Estimated by a model fitted to DFT

compound	theory	remark	interfacial work of separation [J/m^2]
hexagonal Ho (0001)/cubic BP (111)B	surrogate r2SCAN+rVV10	this method failed a lab check: work of separation	3.48